Estimates for ideal, clean interfaces

crystal & method & remark & work of separation W_sep [J m-2] \\
\hline
fcc Rh(100) on top of tetragonal InBi(001) & ML-estimated r2SCAN+rVV10 & - & 2.85 \\
Fm-3m Ag(111) on Fm-3m Ar(100) & ML-estimated r2SCAN+rVV10 & this method failed a lab check: work of separation & 0.15 \\
hexagonal CdSe(11-20) on top of cubic Cs2PbCl6(100) & ML-estimated r2SCAN+rVV10 & - & 0.22 \\
Fm-3m HoTe(100) on Fm-3m YB12(100) & ML-estimated r2SCAN+rVV10 & - & 1.74 \\
P63/mmc Ru2B3(10-12) on Fm-3m KH(100) & ML-estimated r2SCAN+rVV10 & this method failed a lab check: work of separation & 1.25 \\
orthorhombic CoAsS(010) on top of cubic ZnS(110) & ML-estimated r2SCAN+rVV10 & - & 0.3 \\
P63/mcm Ti5Si3(10-11) on Pmmm KAuO2(011) & ML-estimated r2SCAN+rVV10 & this method failed a lab check: work of separation & 4.84 \\
cubic Mo3Ge(110) on top of layered LiNbO2(0001) & ML-estimated r2SCAN+rVV10 & this method failed a lab check: work of separation & 1.62 \\
rhombohedral PtTe(0001) on top of cubic VN(100) & ML-estimated r2SCAN+rVV10 & - & 0.92 \\
orthorhombic LaCrO3(100) on top of orthorhombic Sb2S3(100) & ML-estimated r2SCAN+rVV10 & - & 0.61 \\
Tl(0001)–ThO2(111) interface & ML-estimated r2SCAN+rVV10 & this method failed a lab check: a work of adhesion's change between two substrates & 0.44 \\
rhombohedral NaYS2(10-14) on top of orthorhombic SrSnO3(010) & ML-estimated r2SCAN+rVV10 & - & 2.08 \\